Surrogate-model predictions

surrogate r2SCAN+rVV10 gives the Fd-3m ScNi2 (111)/R-3m KNdS2 (0001) interface (remark: this method failed a lab check: work of separation) an interfacial work of separation of 0.5 J/m². surrogate r2SCAN+rVV10 gives the Im-3m W (110)/P2/c ZnWO4 (010) interface (remark: this method failed a lab check: work of separation) an interfacial work of separation of 1.7 J/m². surrogate r2SCAN+rVV10 predicts that the Immm Rb2PtS2 (011)/Pnma MoO3 (100) interface has an interfacial work of separation of 0.6 J/m². surrogate r2SCAN+rVV10 predicts that the Pm-3m Ti3InN (100)/Pm-3n Mo3Si (110) interface has an interfacial work of separation of 4.2 J/m². surrogate r2SCAN+rVV10 gives the Pnma Ni3B (001)/Pmc21 AlGaN2 (010) [wurtzite (10-10)] interface (remark: this method failed a lab check: work of separation) an interfacial work of separation of 3.6 J/m². surrogate r2SCAN+rVV10 gives C2/m TaTe2(20-1) on Fdd2 PdF4(010) (remark: this method failed a lab check: work of separation) an interfacial work of separation of 1.1 J/m². surrogate r2SCAN+rVV10 predicts that the Fm-3m CaF2 (111)/Fddd RuAl2 (111) interface has an interfacial work of separation of 0.6 J/m². surrogate r2SCAN+rVV10 predicts that the C2/m BaBiO3 (010)/F-43m LuNiSb (110) interface has an interfacial work of separation of 2.8 J/m². surrogate r2SCAN+rVV10 predicts that In(101) on LiCl(110) (rock salt structure) (remark: this method failed a lab check: a work of adhesion's change between two substrates) has an interfacial work of separation of 0.3 J/m². surrogate r2SCAN+rVV10 predicts that the Cmcm FeAl6 (001)/Pnnm NiSb2 (010) interface has an interfacial work of separation of 1.8 J/m². surrogate r2SCAN+rVV10 gives Pm-3m ZrRh3(100) on Fm-3m LiBr(110) (remark: this method failed a lab check: work of separation) an interfacial work of separation of 1 J/m². surrogate r2SCAN+rVV10 gives Pm-3m TiRe(111) on Cmcm Pd3S(001) an interfacial work of separation of 4.5 J/m². surrogate r2SCAN+rVV10 predicts that the Ccce AuSn4 (110)/I4/mcm V5Si3 (100) interface has an interfacial work of separation of 3.1 J/m². surrogate r2SCAN+rVV10 gives P6/mmm MgB2(10-10) on Fd-3m LiGa(110) an interfacial work of separation of 2.4 J/m². surrogate r2SCAN+rVV10 gives the Pm-3m FeCo (110)/Im-3m Nb (111) interface an interfacial work of separation of 4.3 J/m². surrogate r2SCAN+rVV10 predicts that the Pm-3m TiRu (100)/P-6m2 NbN (10-11) interface has an interfacial work of separation of 4.2 J/m².